{"compound": "Pnma GeSe(001) on Pm-3m SrTiO3(100)", "method": "ML-r2SCAN+rVV10 with HSE06 band edges", "valence band offset of GeSe with respect to SrTiO3 [eV]": 2.2}
{"compound": "Fm-3m KF(100) on P-4m2 Ga2AsP(100) [zincblende (110)]", "method": "ML-r2SCAN+rVV10 with HSE06 band edges", "valence band offset of KF with respect to Ga2AsP [eV]": -4.5}